At the ML-r2SCAN+rVV10 with HSE06 band edges level, VSe₂/ML SnO (remark: this method failed a lab check) shows an electron barrier of 2.77 eV.
At the ML-r2SCAN+U level, NiAs₂O₄ (P4₂/mbc, no. 135) shows a bulk modulus of 75 GPa.
According to ML-r2SCAN+U, Pb₂NiMoO₆ (P2₁/c, no. 14) has a mean electron mass of 2.01 m_e.
According to ML-r2SCAN+rVV10, I4/mmm In(101) on Immm Nb3B4(001) (remark: this method failed a lab check) has a work of separation of 3.02 J/m².
At the ML model of a dielectric-dependent hybrid with spin–orbit coupling level, the interface of β-AlIn₀.₂₅Ga₀.₇₅O₃ with β-Al₀.₂₅In₀.₂₅Ga₁.₅O₃, (001) orientation, at the in-plane lattice constant of β-Al₁.₂₅In₀.₂₅Ga₀.₅O₃ (remark: this method failed a lab check) shows a hole barrier from the first layer into the second of -0.16 eV.
According to ML-r2SCAN+rVV10, cubic RbF (100)/orthorhombic WP₂ (111) (remark: this method failed a lab check) has a work of separation of 0.40 J/m².
At the ML-HSE06 level, strontium substituting for cesium in CsSeH (Pnma, no. 62) (remark: further charges may be stable) shows a transition level above valence band (0/-1) of 3.78 eV.
According to ML-r2SCAN, Cs₄Sr₃F₁₀ (I4/mmm, no. 139) (remark: without LO-TO splitting) has a top optical phonon of 396 cm-1.
At the ML-r2SCAN+rVV10 level, amorphous In15S68Se17 (remark: a learned potential made the glass) shows a Young's modulus of 17.4 GPa.
At the ML model of the study of a defect (r2SCAN, against HSE06's band edges) level, indium substituting for tin in Mg₂SnGeP₄ (I4̄, no. 82) (remark: further charges may be stable) shows a defect's formation energy in mid-gap, under the growth that favours it of 0.45 eV.
At the ML-r2SCAN level, Zr₂MoO₇ (P2₁, no. 4) shows a mean lattice thermal conductivity with one isotope of each element at 300 K by the Boltzmann equation in r2SCAN of 1.84 W/(m K).
According to ML-r2SCAN+rVV10, cubic Cu₃VS₄ (100)/cubic ZnAl₂S₄ (110) (remark: this method failed a lab check) has a work of separation of 0.67 J/m².
At the ML-r2SCAN+rVV10 with HSE06 band edges level, P63mc CdSe(10-10) on C2/c Nb2O5(100) shows a valence offset (film less substrate) of 2.70 eV.
At the ML model of the study of adsorption in HSE06+D4 (starting from r2SCAN+rVV10's structures) level, the WMoCr(112̄0) surface (P3m1, no. 156) shows an adsorption energy of CO by HSE06+D4 of -2.43 eV.
At the ML-r2SCAN level, Li₂ZnGa₂ (R3̄m, no. 166) shows a phonon-limited resistivity at 300 K of 14.9 μΩ cm.
At the ML-r2SCAN+D4 level, Ac₆Hg₁₉S₃₁ (P3̄m1, no. 164) shows an estimated band gap of 1.03 eV.
According to ML-r2SCANh, Th(CO₃)₂ (C2/c, no. 15) has a static permittivity of 9.5.
At the ML-r2SCAN level, the (0001) surface of SrSnTeO6 (P312) shows an ionization energy of 4.97 eV.
According to ML-GW (G₀W₀@HSE06), In3CoGeAs3P2 (P21) has an estimated band gap of 0.86 eV.
According to ML-r2SCAN+rVV10, aluminum silicon oxynitride glass (Si/(Al+Si) = 0.22, N/(N+O) = 0.5) (remark: a learned potential made the glass) has a density of 3.08 g/cm³.
According to ML-r2SCAN+rVV10, Zn₀.₆₁Ga₀.₂₃Sn₀.₁₆O₁.₂₇₅ glass (remark: a learned potential made the glass) has a density of 5.73 g/cm³.
According to ML-PBEsol, the (100) surface of CaN2 (I41/amd) has a work function of 2.52 eV.
At the ML-r2SCAN level, a dilute Sn solute in Re (P63/mmc) shows a heat of solution from its element of 1.31 eV.
According to ML-HSE06, Cs₆Hf₂TiTe₉ (Pmm2, no. 25) has an estimated band gap of 1.86 eV.